# Learned estimates of DFT results for possibly hypothetical materials

Calculations on rhombohedral Al₂O₃(0001) contacted by Co₂MnSn(111) with ML-r2SCAN+rVV10 with HSE06 band edges (remark: this method failed a lab check) yield a Schottky barrier to the conduction band of 4.07 eV.
With ML-r2SCAN, we obtain for niobium titanium oxide glass (Nb₀.₈₆Ti₀.₁₄O₂.₄₃) (remark: a learned potential made the glass) a dielectric constant κ (static) of 25.3.
With ML-r2SCAN, we obtain for BaMg(SeO3)2 (P21/c) (at 300 K) a lattice thermal conductivity κl in the absence of isotopic disorder of 1.07 W/m·K.
With ML-r2SCAN+U, we obtain for Li₃Al₂VO₆ (C2/m, No. 12) an enthalpy of formation of -2.86 eV/atom.